Surrogate-model predictions

{"formula": "cubic Mg2Ge(110) with an orthorhombic YScO3(100) overlayer", "xc": "ML-predicted r2SCAN+rVV10", "ideal work of separation [J m⁻²]": 1.28}
{"formula": "tetragonal AgGaSe2(101) with a cubic Pb(100) overlayer", "xc": "ML-predicted r2SCAN+rVV10", "remark": "this method failed a lab check: work of separation", "ideal work of separation [J m⁻²]": 0.6}
{"formula": "tetragonal CoPt(100) with a monoclinic TaS3(10-1) overlayer", "xc": "ML-predicted r2SCAN+rVV10", "ideal work of separation [J m⁻²]": 1.83}
{"formula": "CoAl(110) on NbB(111) (CrB structure)", "xc": "ML-predicted r2SCAN+rVV10", "remark": "this method has passed no lab check, and failed one on pairs that react", "ideal work of separation [J m⁻²]": 4.09}
{"formula": "hexagonal Ho(0001) with a hexagonal ThNi2(10-10) overlayer", "xc": "ML-predicted r2SCAN+rVV10", "ideal work of separation [J m⁻²]": 3.98}
{"formula": "hexagonal MoTe2(0001) with a hexagonal MoC(10-11) overlayer", "xc": "ML-predicted r2SCAN+rVV10", "remark": "this method failed a lab check: work of separation", "ideal work of separation [J m⁻²]": 1.08}
{"formula": "R-3m Sb(0001) on P63/mmc Dy(0001)", "xc": "ML-predicted r2SCAN+rVV10", "ideal work of separation [J m⁻²]": 1.48}
{"formula": "cubic Li3Sb(100) with a hexagonal WC(10-10) overlayer", "xc": "ML-predicted r2SCAN+rVV10", "remark": "this method failed a lab check: work of separation", "ideal work of separation [J m⁻²]": 1.27}
{"formula": "rhombohedral NiS(11-20) with a hexagonal YGa2(10-11) overlayer", "xc": "ML-predicted r2SCAN+rVV10", "ideal work of separation [J m⁻²]": 2.1}
{"formula": "orthorhombic CaNb2O6(010) with a tetragonal TiAl3(112) overlayer", "xc": "ML-predicted r2SCAN+rVV10", "remark": "this method failed a lab check: work of separation", "ideal work of separation [J m⁻²]": 1.55}
{"formula": "Mo-terminated Mo2B(001) covered by Cu3Au(111)", "xc": "ML-predicted r2SCAN+rVV10", "remark": "this method has passed no lab check, and failed one on pairs that react", "ideal work of separation [J m⁻²]": 3.86}
{"formula": "tetragonal HgCdTe2(100) [zincblende (110)] with a tetragonal InBi(001) overlayer", "xc": "ML-predicted r2SCAN+rVV10", "remark": "this method failed a lab check: work of separation", "ideal work of separation [J m⁻²]": 0.28}
{"formula": "trigonal La2O2S(0001) with a tetragonal HfO2(101) overlayer", "xc": "ML-predicted r2SCAN+rVV10", "ideal work of separation [J m⁻²]": 1.21}
{"formula": "Li3PO4(010) covered by Fe(110)", "xc": "ML-predicted r2SCAN+rVV10", "remark": "this method failed a lab check: a work of adhesion's change between two substrates", "ideal work of separation [J m⁻²]": 0.81}
{"formula": "hexagonal Zn(0001) with a tetragonal TiAl3(001) overlayer", "xc": "ML-predicted r2SCAN+rVV10", "ideal work of separation [J m⁻²]": 2.52}
{"formula": "cubic SmRh(110) with a rhombohedral Ni3C(10-14) overlayer", "xc": "ML-predicted r2SCAN+rVV10", "ideal work of separation [J m⁻²]": 3.38}